Machine-learning estimates, not calculations

ML-predicted r2SCAN+rVV10 predicts that Pm-3n W(111) on P63/mmc LaSeF(0001) (remark: this method failed a lab check: work of separation) has a work of separation per unit area of 1.34 J/m^2.
ML-predicted r2SCAN+rVV10 gives Fm-3m Mg2Sn(111) on P63/mmc LaSeF(0001) a work of separation per unit area of 0.9 J/m^2.
ML-predicted r2SCAN+rVV10 gives a film of HoHg(100) (Pm-3m) on magnesium metagermanate (110) (C2/c) (remark: this method failed a lab check: work of separation) a work of separation per unit area of 2.37 J/m^2.
ML-predicted r2SCAN+rVV10 predicts that CuPd(110) in contact with rock salt-structured strontium oxide (001) (remark: this method failed a lab check: a work of adhesion's change between two substrates) has an interface separation energy of 1.12 J/m^2.
ML-predicted r2SCAN+rVV10 gives nickel(111) in contact with orthorhombic perovskite-structured calcium titanate (001) (remark: this method failed a lab check: a work of adhesion's change between two substrates) an interface separation energy of 1.28 J/m^2.
ML-predicted r2SCAN+rVV10 gives a film of scandium monogermanide (111) (Cmcm) on rubidium iodide (110) (Fm-3m) (remark: this method failed a lab check: work of separation) a work of separation per unit area of 0.36 J/m^2.
ML-predicted r2SCAN+rVV10 gives Im-3m W(110) on I4/mcm TlInSe2(110) (remark: this method failed a lab check: work of separation) a work of separation per unit area of 2.16 J/m^2.
ML-predicted r2SCAN+rVV10 predicts that a film of cobalt digermanide (201) (Cmce) on zinc oxide (11-20) (P63mc) (remark: this method failed a lab check: work of separation) has a work of separation per unit area of 1.21 J/m^2.
ML-predicted r2SCAN+rVV10 predicts that Im-3m W(110) on Pm-3m YAg(110) has a work of separation per unit area of 3.34 J/m^2.
ML-predicted r2SCAN+rVV10 predicts that a film of Pt2Ge3(100) (Pnma) on SrNb4O6(001) (P4/mmm) has a work of separation per unit area of 1.46 J/m^2.
ML-predicted r2SCAN+rVV10 gives Fm-3m Rh2P(110) on R-3m Bi(0001) a work of separation per unit area of 1.26 J/m^2.
ML-predicted r2SCAN+rVV10 predicts that Fm-3m PaN(111) on Pnma NiSi(111) has a work of separation per unit area of 4.25 J/m^2.
ML-predicted r2SCAN+rVV10 predicts that lanthanum(111) in contact with wurtzite-structured zinc oxide (10−10) (remark: this method failed a lab check: a work of adhesion's change between two substrates) has an interface separation energy of 2.13 J/m^2.
ML-predicted r2SCAN+rVV10 predicts that a film of NiMnSb(100) (F-43m) on chrome carbide (101) (Pnma) has a work of separation per unit area of 3.63 J/m^2.
ML-predicted r2SCAN+rVV10 predicts that a film of titanium(10-11) (P63/mmc) on Pd5B2(100) (C2/c) has a work of separation per unit area of 4.42 J/m^2.
ML-predicted r2SCAN+rVV10 gives a film of lead(110) (Fm-3m) on Y3TaO7(100) (C2221) (remark: this method failed a lab check: work of separation) a work of separation per unit area of 0.66 J/m^2.
ML-predicted r2SCAN+rVV10 predicts that a film of tantalum nitride (11-20) (P-62m) on molybdenum phosphide (10-10) (P-6m2) has a work of separation per unit area of 1.33 J/m^2.
ML-predicted r2SCAN+rVV10 predicts that a film of neodymium hexaboride (111) (Pm-3m) on InGaO3(0001) (P63/mmc) (remark: this method failed a lab check: work of separation) has a work of separation per unit area of 1.49 J/m^2.
ML-predicted r2SCAN+rVV10 predicts that a film of Ag2BaSnSe4(010) (I222) on cadmium selenide (10-10) (P63mc) has a work of separation per unit area of 0.43 J/m^2.
ML-predicted r2SCAN+rVV10 predicts that Pnnm Pd2B(101) on P63/mmc Ta4AlC3(0001) has a work of separation per unit area of 4.45 J/m^2.
ML-predicted r2SCAN+rVV10 predicts that a film of molybdenum dioxide (001) (P42/mnm) on barium oxide (100) (Fm-3m) (remark: this method failed a lab check: work of separation) has a work of separation per unit area of 1.16 J/m^2.
ML-predicted r2SCAN+rVV10 predicts that P4/nmm InBi(001) on C2/m Pt3Si(11-1) has a work of separation per unit area of 1.37 J/m^2.
ML-predicted r2SCAN+rVV10 gives strontium(111) in contact with Li-terminated γ-LiAlO2-structured lithium aluminate (101) (remark: this method failed a lab check: a work of adhesion's change between two substrates) an interface separation energy of 0.57 J/m^2.
ML-predicted r2SCAN+rVV10 predicts that a film of silicon ditelluride (10-10) (P-3m1) on tungsten(110) (Im-3m) has a work of separation per unit area of 2.73 J/m^2.
ML-predicted r2SCAN+rVV10 gives a film of aluminum diboride (10-12) (P6/mmm) on iron(100) (Im-3m) a work of separation per unit area of 4.09 J/m^2.
ML-predicted r2SCAN+rVV10 predicts that Fd-3m LuRh2(111) on Fm-3m ScB12(111) has a work of separation per unit area of 5.85 J/m^2.
ML-predicted r2SCAN+rVV10 predicts that a film of cobalt(10-11) (P63/mmc) on Ti5Te4(110) (I4/m) has a work of separation per unit area of 2.1 J/m^2.
ML-predicted r2SCAN+rVV10 predicts that a film of PtIn2(111) (Fm-3m) on indium(110) (I4/mmm) has a work of separation per unit area of 1.27 J/m^2.
ML-predicted r2SCAN+rVV10 predicts that a film of iron rhodium (100) (Pm-3m) on silver indium oxide (01-12) (R-3m) (remark: this method failed a lab check: work of separation) has a work of separation per unit area of 2.51 J/m^2.
ML-predicted r2SCAN+rVV10 gives a film of cobalt disulfide (100) (Pa-3) on nickel nitride (0001) (P6322) a work of separation per unit area of 2.78 J/m^2.
ML-predicted r2SCAN+rVV10 gives a film of sodium bifluoride (11-20) (R-3m) on copper tantalum sulfide (110) (P-43m) a work of separation per unit area of 0.5 J/m^2.
ML-predicted r2SCAN+rVV10 predicts that a film of nickel arsenide (10-10) (P63/mmc) on scandium trialuminide (111) (Pm-3m) has a work of separation per unit area of 1.96 J/m^2.